Estimated by a model fitted to DFT

{"formula": "β-Ga2O3", "sg": "C2/m", "case": "substitutional Ti impurity at the Ga site complexed with a substitutional Ti impurity at the Ga site", "xc": "surrogate HSE06 hybrid DFT", "binding energy (Ti(Ga)^+ + Ti(Ga)^+ -> (Ti(Ga)-Ti(Ga))^2+, energy cost of separating the pair) [eV]": -0.31}
{"formula": "m-HfO2", "case": "substitutional Zr impurity at the Hf site complexed with a substitutional Ag impurity at the Hf site", "xc": "surrogate HSE06 hybrid DFT", "binding energy (neutral pair from neutral constituents, energy cost of separating the pair) [eV]": 0.04}